# Properties predicted by machine learning for possibly hypothetical materials

We ran ML-DFT-r2SCAN on Ni$_{2}$In$_{3}$ on top of GaP(100) and found that its specific interfacial energy is 0.96 J m⁻². When Nb5Si3 on GaN(000-1) is calculated with ML-DFT-r2SCAN, the specific interfacial energy is 1.93 J m⁻². We ran ML-DFT-r2SCAN on RhIn on Ge(110) and found that its specific interfacial energy is 0.52 J m⁻². When ZrSi on GaP(001) is calculated with ML-DFT-r2SCAN, the specific interfacial energy is 0.50 J m⁻². When Pt on top of H-terminated diamond(100) is calculated with ML-DFT-r2SCAN, the specific interfacial energy is 1.94 J m⁻². When NbC on top of ZnTe(110) is calculated with ML-DFT-r2SCAN, the specific interfacial energy is 1.03 J m⁻². We ran ML-DFT-r2SCAN on Be on top of ZnSe(001) and found that its specific interfacial energy is 1.58 J m⁻². When NiP$_{3}$ on top of O-terminated diamond(111) is calculated with ML-DFT-r2SCAN, the specific interfacial energy is -3.34 J m⁻². We ran ML-DFT-r2SCAN on Co2Si on InAlP2(110) and found that its specific interfacial energy is 1.41 J m⁻². We ran ML-DFT-r2SCAN on La on top of GaSb(110) and found that its specific interfacial energy is -3.39 J m⁻². We ran ML-DFT-r2SCAN on TiAl on top of GaN(10$\bar{1}$0) and found that its specific interfacial energy is -0.27 J m⁻². When Rh$_{2}$Si on top of AlSb(001) is calculated with ML-DFT-r2SCAN, the specific interfacial energy is 0.47 J m⁻².